Al4Ge3O12 (C2/m, #12) / ML-r²SCAN / summed IR intensity ΣI_IR 14964 km/mol
Y3LuTe2I7Br (C2/c, #15) / ML-r²SCAN+rVV10 and r²SCAN / summed IR intensity ΣI_IR 1822 km/mol